Machine-learning estimates, not calculations

We ran surrogate r2SCAN+rVV10 on the orthorhombic LiC (101)/trigonal Sm2O2Se (01-11) interface and found that its interfacial work of separation is 0.81 J m-2.
When the hexagonal Be (0001)/trigonal HfS2 (0001) interface is calculated with surrogate r2SCAN+rVV10 (remark: this method failed a lab check: work of separation), the interfacial work of separation is 0.36 J m-2.